Values estimated by a neural network for real and hypothetical materials (not first-principles results).

Calculations on amorphous As62Sb8Sn9Si21 with ML-r2SCAN+rVV10 (remark: a learned potential made the glass) yield a modulus of elasticity of 43.6 GPa.
Calculations on Si₀.₄₆Ca₀.₃₂P₀.₂₂O₁.₇₉ glass with ML-r2SCAN+rVV10 (remark: a learned potential made the glass) yield a modulus of elasticity of 61 GPa.
Calculations on Ta₀.₉₃Sr₀.₀₇O₂.₃₉₅ glass with ML-r2SCAN+rVV10 (remark: a learned potential made the glass) yield a modulus of elasticity of 88 GPa.
With ML-r2SCAN+rVV10, we obtain for amorphous Si92Zr8 oxynitride with 16% N (remark: a learned potential made the glass) a modulus of elasticity of 90 GPa.
Calculations on SiMgOxNy glass (Si:Mg = 56:44, O:N = 50:50) with ML-r2SCAN+rVV10 (remark: a learned potential made the glass) yield a modulus of elasticity of 154 GPa.
With ML-r2SCAN+rVV10, we obtain for Zn₀.₀₆Se₀.₆S₀.₃₄ glass (remark: a learned potential made the glass) a modulus of elasticity of 12.2 GPa.
With ML-DFT (r2SCAN), we obtain for amorphous Fe45B37Bi18 (remark: a learned potential made the glass; the modulus is about 15% above a fully relaxed glass's) a modulus of elasticity of 98 GPa.
With ML-DFT (r2SCAN), we obtain for Fe₀.₄₉Co₀.₂₇Ge₀.₀₄P₀.₂ glass (remark: a learned potential made the glass; the modulus is about 15% above a fully relaxed glass's) a modulus of elasticity of 152 GPa.
With ML-r2SCAN+rVV10, we obtain for GeBaOxNy glass (Ge:Ba = 60:40, O:N = 38:62) (remark: a learned potential made the glass) a modulus of elasticity of 60 GPa.
Calculations on In₀.₇₈Zn₀.₁₇Ga₀.₀₅O₁.₄₂ glass with ML-r2SCAN+rVV10 (remark: a learned potential made the glass) yield a modulus of elasticity of 107 GPa.
Calculations on Zr₀.₅₉Nb₀.₄₁O₂.₂₀₅ glass with ML-r2SCAN+rVV10 (remark: a learned potential made the glass) yield a modulus of elasticity of 111 GPa.
With ML-r2SCAN+rVV10, we obtain for Y₀.₅₂Nb₀.₂₉B₀.₁₉ glass (ρ = 2.314 g/cm³) (remark: a learned potential made the glass) a modulus of elasticity of 65 GPa.
With ML-r2SCAN+rVV10, we obtain for Al₀.₇₉Ta₀.₂₁O₁.₇₁ glass (remark: a learned potential made the glass) a modulus of elasticity of 145 GPa.
Calculations on Sc₀.₄₅As₀.₀₅Se₀.₅ glass with ML-r2SCAN+rVV10 (remark: a learned potential made the glass) yield a modulus of elasticity of 60 GPa.
Calculations on Si₀.₄₆Al₀.₃₉La₀.₁₅O₁.₇₃ glass with ML-r2SCAN+rVV10 (remark: a learned potential made the glass) yield a modulus of elasticity of 85 GPa.
With ML-r2SCAN+rVV10, we obtain for SiAlOxNy glass (Si:Al = 62:38, O:N = 36:64) (remark: a learned potential made the glass) a modulus of elasticity of 200 GPa.
With ML-r2SCAN+rVV10, we obtain for amorphous W39Ge37Hf24 oxide (remark: a learned potential made the glass) a modulus of elasticity of 48.3 GPa.
With ML-r2SCAN+rVV10, we obtain for amorphous C89Al11 oxide (remark: a learned potential made the glass) a modulus of elasticity of 39.9 GPa.
With ML-r2SCAN+rVV10, we obtain for Ti₀.₆Bi₀.₂₁Al₀.₁₉O₁.₈ glass (remark: a learned potential made the glass) a modulus of elasticity of 105 GPa.
Calculations on Zr glass (ρ = 3.289 g/cm³) with ML-r2SCAN+rVV10 (remark: a learned potential made the glass) yield a modulus of elasticity of 136 GPa.
With ML-r2SCAN+rVV10, we obtain for Hf₀.₅₄Zr₀.₃Sr₀.₁₆O₁.₈₄ glass (remark: a learned potential made the glass) a modulus of elasticity of 123 GPa.
With ML-r2SCAN+rVV10, we obtain for Zr₀.₅₇Zn₀.₂₂Ga₀.₂₁O₁.₆₇₅ glass (remark: a learned potential made the glass) a modulus of elasticity of 124 GPa.
With ML-r2SCAN+rVV10, we obtain for Sn₀.₁₈Ge₀.₄₄Se₀.₃₈ glass (remark: a learned potential made the glass) a modulus of elasticity of 39.5 GPa.
Calculations on W₀.₄₉Al₀.₃Zn₀.₂₁O₂.₁₃ glass with ML-r2SCAN+rVV10 (remark: a learned potential made the glass) yield a modulus of elasticity of 54 GPa.